Predictions of a model fitted to DFT for known or invented materials:

When Y3CuO7 (space group C2221) is calculated with ML-HSE06, the estimated minimum direct energy gap is 1.84 eV.
We ran ML-r2SCAN on Zn3TeO5 (space group P2_1, #4) and found that its estimated minimum direct energy gap is 2.78 eV.